At the ML-HSE level, Se incorporated on the S sublattice (Se_S) in Ag₂BePbS₄ [I4̄] (remark: further charges may be stable) shows a transition level above valence band (+1/0) of 0.13 eV. At the ML-r2SCAN+rVV10 level, bilayer GaGeSe (remark: this method failed a lab check) shows a work of separation of 0.251 J/m². According to ML-r2SCAN with HSE06's shift, amorphous Zr₀.₅₃Pb₀.₄₇O₀.₄₈N₀.₇ (remark: a learned potential made the glass; this method failed a lab check) has a predicted Tauc gap of 2.33 eV. At the ML-r2SCAN+U level, titanyl nitrate (TiO(NO₃)₂) [I2₁2₁2₁] shows an energy of formation of -1.12 eV/atom. At the ML-r²SCAN level, amorphous B₈H₈N₆₀Si₂₄ (density 1.725 g/cm³) (remark: a learned potential made the glass) shows a static dielectric constant of 5.99. At the ML-PBEsol with spin–orbit coupling level, SSn₃ [Pm3̄m] shows a phonon-limited resistivity at 300 K of 29.8 μΩ cm. At the ML-HSE06 with spin–orbit coupling level, the junction between In₀.₅Al₀.₃₁₂₅Ga₀.₁₈₇₅As and In₀.₅Ga₀.₅P on a (110) GaAs substrate (remark: this method failed a lab check) shows a hole barrier from the first layer into the second of 0.52 eV. At the ML-r²SCAN level, La₃ScSe₆ [Cmc2₁] shows a mean electron mass of 1.65 m_e. According to ML-r²SCAN, amorphous MgO–TiO₂–SiO₂–Y₂O₃ (68.8 mol% MgO, 16.7 mol% TiO₂, 10.4 mol% SiO₂, 4.2 mol% Y₂O₃) (remark: a learned potential made the glass) has a formation energy of -3.01 eV/atom. According to ML-HSE, Sr3Al3N5 [P-1] has an electronic permittivity of 4.67. According to ML-r2SCAN+rVV10, amorphous Sn41Ni37Al22 oxide (remark: a learned potential made the glass) has a Young's modulus of 131 GPa. At the ML-r2SCAN+rVV10 level, In₂SnTeSe₃ [P2₁] (for T = 300 K) shows an isotopically pure lattice thermal conductivity of 0.85 W/(m K). According to ML-r²SCAN, V₃C₂ [R3̄c] has an energy of formation of -0.53 eV/atom. At the ML-r²SCAN level, Sr2PbZrO6 [R-3m] shows a predicted band gap of 2.50 eV. According to ML-r2SCAN+rVV10, AcH₂(111) [Fm3̄m]/NdSb(100) [Fm3̄m] (remark: this method failed a lab check) has a work of separation of 1.04 J/m². According to ML-optB86b-vdW, DyGdCu₂O₄ [R3̄m] (remark: 4f levels left out) has a predicted band gap of 2.47 eV.